Estimated by a model fitted to DFT

estimated r²SCAN+rVV10 predicts that tetragonal TiAl(101)/monoclinic HfZrO₄(001) [ferroelectric hafnia (100)] (remark: this method failed a lab check: work of separation) has a work of separation of 2.16 J/m². estimated r²SCAN+rVV10 predicts that I4/mcm W5Si3(100) on Pna21 BeSiN2(010) (remark: this method failed a lab check: work of separation) has a work of separation of 2.23 J/m². estimated r²SCAN+rVV10 gives face-centered cubic Pb(100)/B2 PrCd(100) a work of separation of 1.72 J/m². estimated r²SCAN+rVV10 predicts that D019 Ti₃Al(0001)/hexagonal Na₃As(101̄0) (remark: this method failed a lab check: work of separation) has a work of separation of 1.3 J/m².